None of the values below was calculated or measured; each is a machine-learned estimate of what the named method would yield. Some random noise has been added.

In the ML-HSE06 description of a pair of adjacent defects in silicon comprising substitutional W on the Si site and Y substituting for Si (remark: all defects neutral), the pair binding energy is 3.0 eV.
If ML-HSE06 is used for a defect pair in Si (Fd-3m) with a single Se atom replacing Si next to substitutional Ga, the resulting binding energy (energy released when two neutral defects form a neutral pair) is 2.3 eV.
If you need the defect-pair binding energy (all species neutral, positive for attraction) for Ag substituting for Ge in the first coordination shell of Au on the Si sublattice in SiGe, ML-HSE06 gives 0.69 eV.
Going by ML-HSE06, the pairing energy (isolated neutral defects minus neutral pair, positive if bound) for Na at a site normally held by Ge with Hf on a host lattice site as its nearest neighbour in Ge should be 2.5 eV.
The predicted neutral-interstitial binding energy for Ge containing a single Pd interstitial attached to the vacancy-centred B2V cluster, using ML-HSE06, is 3.5 eV.
Estimated total complex binding energy (summed formation energies of the neutral constituents minus that of the neutral cluster) for the dopant-decorated vacancy Bi2Mg2V in Si (ML-HSE06): about 7.29 eV.
The ML-HSE06 functional places the neutral-pair binding energy for the Ag_Si substitutional defect and the Si monovacancy side by side in SiGe at about 1.80 eV.
This section concerns germanium containing a single Zr interstitial attached to a monovacancy with four P substituted in its first shell, whose interstitial binding energy (relative to the existing neutral cluster and a distant neutral interstitial, positive if bound) in ML-HSE06 is about 3.0 eV.
Within the ML-HSE06 approximation, the interstitial binding energy (relative to the existing neutral cluster and a distant neutral interstitial, positive if bound) for one N atom in an interstitial position held at a monovacancy with two Se substituted in its first shell in silicon takes the value about 3.02 eV.
The ML-HSE06 neutral binding energy (referenced to the two isolated neutral defects, positive if pairing is favoured) for the C interstitial paired with substitutional Mn on the Si site at nearest-neighbour distance in silicon is about 2.2 eV.
Note that the ML-HSE06 defect-defect binding energy for a pair of adjacent defects in SiGe (F-43m) comprising a single Ru interstitial and Li substituting for Si (remark: all defects neutral) is about 2.9 eV.
Applied to Ge containing interstitial Au attached to the vacancy-dopant cluster InV, ML-HSE06 gives the interstitial trapping energy (energy before capture minus energy after, neutral charge states throughout) as 3.8 eV.
The ML-HSE06 functional places the binding energy (energy released when two neutral defects form a neutral pair) for one Ga atom in place of a host Si atom and substitutional Co on the Si site in adjacent positions in the silicon lattice at about -0.2 eV.
What does ML-HSE06 give for the pair binding energy of Li substituting for Si adjacent to substitutional Nb on the Si site in Si (remark: all defects neutral)? 3.5 eV.
In the ML-HSE06 description of one Y atom in place of a host Ge atom and a single Zr interstitial in adjacent positions in the SiGe, ordered as zinc blende (the real alloy is random) lattice, the defect-pair binding energy (all species neutral, positive for attraction) is 2.2 eV.
